According to ML-r2SCAN+rVV10 with HSE06 band edges, N on the S site in monoclinic AgGaTeS in Cc, no. 9 (remark: further charges may be stable) has an ε(0/−) − Ev of 0.12 eV.
According to ML-r2SCAN+rVV10, amorphous Hf30As24Te46 (remark: a learned potential made the glass) has an energy of formation from the elements of -0.57 eV/atom.